At the ML-r²SCAN+rVV10 level, platinum digermanide (110) [Pnnm] on an AlInAs2 (100) [P-4m2] [zincblende (110)] substrate, coincidence cell 2 (remark: this method failed a lab check) shows a work of separation of 1.12 J/m².